Surrogate-model predictions for materials that may not exist.

| Formula | Symmetry | Functional | Im(ε) at 633 nm |
|---|---|---|---|
| Ca2NiPtSn4 | Amm2 | ML-r2SCAN | 17.6 |